* La3InO in Pm-3m, #221: ML-r²SCAN+rVV10 energy of formation -1.63 eV/atom
* Te2O3F2(1 1 -2) surface in P-1, #2, from the bulk band edges: ML-HSE06 hybrid DFT ionization energy 7.57 eV
* Al16Ge15.6Mg3.4Sr3.1O61.8 glass: ML-r2SCAN meta-GGA (remark: a learned potential made the glass) estimated gap with tail states 3.72 eV
* Lu3Ni on amorphous ZrO2: ML-r2SCAN meta-GGA (remark: a learned potential made the glass; this method failed a lab check) effective work function 3.57 eV
* KAlTe2 in I-42d, at 300 K: ML-r2SCAN meta-GGA isotopically pure lattice thermal conductivity 0.61 W/(m K)
* NaW2SbO8 in C2, #5: ML-r2SCAN meta-GGA mean electron mass 3.3 m_e
* BaYAuSe3 in Cmcm, interstitial Au: ML-r²SCAN+rVV10 with HSE06 band edges (remark: further charges may be stable) transition level above valence band (+1/0) 1.59 eV
* amorphous Y44Si31Sc25 oxynitride with 37% N: ML-r2SCAN meta-GGA (remark: a learned potential made the glass) formation energy -2.73 eV/atom
* Pd(001) on LaInO3(001) (orthorhombic perovskite structure): ML-r²SCAN+rVV10 with HSE06 band edges electron barrier 2.07 eV
* Ti3Ga deposited on Si (001), with Au segregation: ML-r²SCAN with HSE06 band edges (remark: this method failed a lab check) electron barrier 0.37 eV
* AgCd2AlO4 in I-42m, #121, Li replacing Cd (Li(Cd)): ML-r²SCAN with HSE06 band edges (remark: further charges may be stable) transition level above valence band (0/-1) 0.87 eV
* Ge11SeS11 in R-3m, #166: ML-r2SCAN meta-GGA shear modulus 22.5 GPa